Values estimated by a neural network (not calculations).

When HfTe5 (Cmcm) is calculated with ML-r2SCAN+rVV10 (remark: without LO-TO splitting), the maximum zone-center phonon frequency (no LO-TO splitting) is 206 cm^-1.

When Ta3N5(001) with a Na(111) overlayer is calculated with ML-r2SCAN+rVV10 (remark: this method failed a lab check), the work of separation (WoS) is 1.41 J/m^2.